Estimated by a model fitted to DFT

Compound & Theory & Remark & Work of separation [J/m²] \\
\hline
Fm-3m Au(111) on C2/m HgCdO2(100) & ML-r2SCAN+rVV10 & this method failed a lab check: work of separation & 0.97 \\
Ca(001) on WO2(100) (tugarinovite structure) & ML-r2SCAN+rVV10 & this method has passed no lab check, and failed one on pairs that react & 2.15 \\
hexagonal LaSeF(0001) with an orthorhombic W2C(101) overlayer & ML-r2SCAN+rVV10 & this method failed a lab check: work of separation & 1.38 \\
tetragonal BiOF(001) with a cubic ZrN(100) overlayer & ML-r2SCAN+rVV10 & this method failed a lab check: work of separation & 1.21 \\